Throughout this document, values are a machine-learned model's estimates of what the named functional would produce, not calculations or measurements. Some random noise has been added.

The ML-estimated HSE06 value of the vacancy-dopant cluster binding energy (amount by which the neutral cluster lies below all its isolated neutral parts) for the vacancy-dopant cluster Bi2As2V in Ge is 6.27 eV.
For a single Co interstitial adjacent to Bi on the Ge sublattice in SiGe, ordered as zinc blende (the real alloy is random), ML-estimated HSE06 gives the pair dissociation energy (energy needed to split the neutral pair into isolated neutral defects) as 0.3 eV.
For the complex binding energy (sum of the two neutral formation energies minus that of the neutral pair) of the nearest-neighbour configuration of the Pt_i defect and an extra Cu atom between lattice sites in silicon, ML-estimated HSE06 yields about 0.8 eV.
With ML-estimated r2SCAN, the relaxed work of separation (impurity left on the energetically preferred surface) for Ag(111) deposited over Cl at a dose of 9.8e14 cm^-2 on MnP-type NiGe(111) (remark: not checked against measurements) is 0.8 J/m2.
Note on one Fe atom in an interstitial position trapped by the Sb3V cluster in silicon (remark: all defects neutral): interstitial-to-cluster binding energy with ML-estimated HSE06 is about 2.04 eV.
ML-estimated HSE06 puts the neutral complex binding energy for an extra N atom between lattice sites adjacent to an interstitial Ag atom in CeO2 (Fm-3m) at about 2.3 eV.
Estimated pairing energy (isolated neutral defects minus neutral pair, positive if bound) for one H atom in place of a host Te atom in the first coordination shell of Cu at a site normally held by Cd in CdTe (ML-estimated HSE06): 0.8 eV.
We consider the C interstitial in the interfacial region of amorphous Hf0.6Mg0.4O1.6/Si(001) (remark: an idealized interface; a learned potential made the glass), for which the ML-estimated r2SCAN dopant segregation energy (positive if the dopant prefers the semiconductor interior to every interface site) is -1.6 eV.
At the ML-estimated r2SCAN level, the work of separation (relaxed, with the impurity staying on whichever surface gives the lower energy) for Mo(110) on CrB-type NbB(010) with an amount of N equivalent to 1/2 ML between them (remark: not checked against measurements) is 3.31 J/m2.
We consider the O interstitial at the boundary between Si(111) and a film of Bi (arsenic type) (remark: an idealized interface), for which the ML-estimated r2SCAN segregation energy is about -0.53 eV.
For Mg on a host lattice site at an interface site in the V2C/Si(001) stack (remark: an idealized interface), ML-estimated r2SCAN gives the dopant segregation energy as -3.9 eV.
Result for germanium with a single O interstitial sitting right next to a single Si atom replacing Ge, ML-estimated HSE06 level, pair binding energy (neutral charge states, negative if unbound): 1.1 eV.
The ML-estimated HSE06 number for the total binding energy (energy released on assembling the neutral cluster from isolated neutral defects) of a monovacancy with one S and two B substituted in its first shell in Si (Fd-3m) is 3.96 eV.
